La2MgZnO5 (space group Cmc21), missing magnesium atom (v_{Mg}), in the growth that favours it most by ML-r²SCAN+rVV10 with HSE06 band edges (remark: further charges may be stable) -> formation energy with Fermi level in mid gap 0.6 eV